CrLa6O12(0001) surface (space group R-3) by ML-r²SCAN => mean tensile surface stress (τ11 + τ22)/2 1.3 N/m
Hf2Ti5Ge3W3N6(001) surface (space group I-4m2) by ML-r²SCAN => mean tensile surface stress (τ11 + τ22)/2 2.9 N/m
Ba2MgRuO6 (space group Fm-3m), (100) surface by ML-r²SCAN => mean tensile surface stress (τ11 + τ22)/2 1.4 N/m
Ca4YBa4(301) surface (space group I4/mmm) by ML-r²SCAN => mean tensile surface stress (τ11 + τ22)/2 0.1 N/m
ZnAlAsO4(001) surface (space group P21) by ML-r²SCAN => mean tensile surface stress (τ11 + τ22)/2 -0.4 N/m
MoAlCa2O6(110) surface (space group P21/c) by ML-r²SCAN+U => mean tensile surface stress (τ11 + τ22)/2 0.9 N/m
trinickel boride (Ni3B) (space group R-3c), (10-10)-oriented surface by ML-r²SCAN => mean tensile surface stress (τ11 + τ22)/2 2.0 N/m
Pt3Sc(110) surface (space group Pm-3m) by ML-r²SCAN => mean tensile surface stress (τ11 + τ22)/2 1.4 N/m
Al5Ag2Ti(110) surface (space group P4/nmm) by ML-r²SCAN => mean tensile surface stress (τ11 + τ22)/2 2.0 N/m
Cu2GeTeSe2(001) surface (space group P21/c) by ML-r²SCAN => mean tensile surface stress (τ11 + τ22)/2 0.1 N/m
CuSc3(110) surface (space group Pm-3n) by ML-r²SCAN => mean tensile surface stress (τ11 + τ22)/2 1.0 N/m
Cu2AgSbS4(001) surface (space group I-42m) by ML-r²SCAN => mean tensile surface stress (τ11 + τ22)/2 -0.1 N/m
Al3FeMn2(0001) surface (space group P-3m1) by ML-r²SCAN => mean tensile surface stress (τ11 + τ22)/2 0.6 N/m
AlW2TiC2(10-12) surface (space group P63/mmc) by ML-r²SCAN => mean tensile surface stress (τ11 + τ22)/2 2.1 N/m
Co2TiB(010) surface (space group P21/c) by ML-r²SCAN => mean tensile surface stress (τ11 + τ22)/2 1.9 N/m
CrFe7(001) surface (space group C2/m) by ML-r²SCAN => mean tensile surface stress (τ11 + τ22)/2 1.8 N/m
Ni3Mn4(001) surface (space group Immm) by ML-r²SCAN => mean tensile surface stress (τ11 + τ22)/2 1.3 N/m
RbAlBr4 (space group Pnma), (001) surface by ML-r²SCAN+rVV10 => mean tensile surface stress (τ11 + τ22)/2 0.1 N/m
Ba2Cu3O5 (space group Cmmm), (041) surface by ML-r²SCAN => mean tensile surface stress (τ11 + τ22)/2 0.9 N/m
SnBiBSe4(001) surface (space group P21) by ML-r²SCAN+rVV10 => mean tensile surface stress (τ11 + τ22)/2 0.0 N/m
chalcopyrite SnMgSb2(110) surface by ML-r²SCAN+rVV10 => mean tensile surface stress (τ11 + τ22)/2 0.5 N/m
Ni21Au2C3O28 (space group C2/m), (100) surface by ML-r²SCAN+U => mean tensile surface stress (τ11 + τ22)/2 1.4 N/m
GaLaBa2O5(001) surface (space group P21/c) by ML-r²SCAN => mean tensile surface stress (τ11 + τ22)/2 0.0 N/m
Ti3SiC4 (space group Cmmm), (110) surface by ML-r²SCAN => mean tensile surface stress (τ11 + τ22)/2 -0.3 N/m
V2HfY(110) surface (space group P4/mmm) by ML-r²SCAN => mean tensile surface stress (τ11 + τ22)/2 1.1 N/m
KCdZn2(BO3)2F (space group P-31c), (10-11) surface by ML-r²SCAN => mean tensile surface stress (τ11 + τ22)/2 0.2 N/m
GaB3As4(011) surface (space group P1) by ML-r²SCAN+rVV10 => mean tensile surface stress (τ11 + τ22)/2 1.2 N/m
V6SnBP2 (space group P63/mmc), (11-20) surface by ML-r²SCAN => mean tensile surface stress (τ11 + τ22)/2 1.3 N/m
Hf3As3Te (space group I-43m), (321) surface by ML-r²SCAN => mean tensile surface stress (τ11 + τ22)/2 1.3 N/m
ordered In0.2Al0.8P(100) surface (space group Imm2) by ML-r²SCAN => mean tensile surface stress (τ11 + τ22)/2 0.6 N/m
Zn3RuZr4(104) surface (space group P4/mmm) by ML-r²SCAN => mean tensile surface stress (τ11 + τ22)/2 2.1 N/m
PbO2 (space group Pa-3), (311) surface by ML-r²SCAN => mean tensile surface stress (τ11 + τ22)/2 1.7 N/m